In place of calculations or measurements, all entries below give a machine-learned model's estimate of what the named method would yield. Some random noise has been added.

According to ML-predicted r2SCAN, the segregation energy per dopant atom for a single Au interstitial at the interface of Si(110) with an overlayer of Yb (remark: an idealized interface) equals -4.2 eV.
ML-predicted r2SCAN | the B-on-Ge substitution at the interface of Pd5B2 (relaxed from COD 1525620) on Ge(001) (remark: an idealized interface) | best-site segregation energy (interface minus semiconductor interior) | -0.4 eV
When substitutional Ga on the Si site where Pt meets Si(111) (remark: an idealized interface) is treated with ML-predicted r2SCAN, the dopant segregation energy (best interface site relative to the semiconductor interior, negative if the interface is preferred) is -1.13 eV.
For reference, the ML-predicted r2SCAN segregation energy (final minus initial energy as the dopant leaves the semiconductor interior for the best interface site) for one Mo atom in an interstitial position at the boundary between Ge(001) and a film of Gd3Si5 (remark: an idealized interface) is -3.22 eV.
The minimum segregation energy (interface minus semiconductor interior, at the most favourable site) for the Co/SiGe(110) heterointerface hosting a single Mn interstitial (remark: an idealized interface), according to ML-predicted r2SCAN, is about -2.4 eV.
In this work, the interfacial segregation energy (energy at the preferred interface site, taking the semiconductor interior as zero) for interstitial Pd sitting between the Gd5Si3 film and the Si(111) surface (remark: an idealized interface) at the ML-predicted r2SCAN level is about -2.8 eV.
ML-predicted r2SCAN predicts the segregation energy (minimum dopant energy over interface sites minus its energy within the semiconductor) for P occupying one Si site at the buried interface of Rh-covered Si(001) (remark: an idealized interface) to be about -1.42 eV.
